ML-r²SCAN gives aluminum containing dissolved lanthanum at 900 kelvin a Gibbs energy of GB segregation of -1.78 eV. ML-r2SCAN+rVV10 predicts that melt-quenched amorphous Mg-doped Al2O3 (12 cation % Mg) (remark: a learned potential made the glass) has a formation energy of -3.20 eV atom⁻¹. ML-r2SCAN+rVV10 gives a SrGa4(101)/MgPSe3(0001) stack (remark: this method failed a lab check) a separation work of 0.81 J/m². ML-r2SCAN+rVV10 gives Sb4Se3O3(11-2) surface (C2/c) (from the bulk band edges) a valence band maximum below the vacuum level of 5.39 eV. ML-r2SCAN+rVV10 with HSE06 band edges gives CeO2(111) on BaZrN2(001) a valence band offset E_v(CeO2) − E_v(BaZrN2) of -2.51 eV. ML-r²SCAN predicts that KAl3GeSb2 (Pnnm) (temperature: 300) has a direction-averaged phonon thermal conductivity of the isotopically pure crystal at 300 K from the Boltzmann transport equation with r2SCAN of 3.4 W/(m K). ML-r2SCAN+rVV10 with HSE06 band edges gives R-3 MgTiO3(01-12) on R-3m B(11-20), fit 2 a valence band offset E_v(MgTiO3) − E_v(B) of -4.57 eV. ML-r2SCAN+rVV10 predicts that SrPbNdCrTi2O9 (P3c1) has a bulk modulus B_0 of 181 GPa.